1. BaScAgPo₂TePd (P3m1): ML-r²SCAN electronic permittivity by r2SCAN 12.8
2. KNaB₄SeS₄O₂₁ (Cc): ML-r²SCAN electronic permittivity by r2SCAN 2.52
3. MnAsTe (P2₁3): ML-r²SCAN electronic permittivity 18.5
4. RaCN2 (I4/mcm): ML-r²SCANh electronic permittivity 3.54